Surrogate-model predictions for known or invented materials

At the ML-r2SCAN+U shifted to the HSE06 gap level, Rb2TaF4 (space group I4/mmm) shows a direct absorption edge (α = 1 μm⁻¹) of 3.27 eV. According to ML-r2SCAN+rVV10 with HSE06 band edges, AlGa3N4 (010) [wurtzite (11-20)] covered by RuP2 (101) has a conduction band step from the substrate to the film of -0.84 eV. According to ML-r²SCAN, Ba3Ag4Zn2 (space group P4/mcc) has an imaginary part of the dielectric constant due to interband transitions at 2 eV of 11.4. At the ML-r²SCAN level, SrZrOsO6 (space group P-31c) shows a spin polarisation at the Fermi level of 100 %. According to ML-r²SCAN, Mg4Ga5Ge (space group P4/mmm) has an imaginary part of the dielectric constant due to interband transitions at 3 eV of 10.2. According to ML-r2SCAN with spin–orbit coupling, BaTl2Po2 (space group R-3m) has a spin-splitting coefficient α_VB of 0.0000 eV Å. At the ML-r2SCAN shifted to the HSE06 gap level, SrGe(BO3)2 (space group R-3) shows an α_direct at λ = 589 nm of 0.0 per μm. According to ML-r²SCAN, Ca2Pd4GaSb3 (space group P-4m2) has a volume per atom of 21.5 Å³/atom.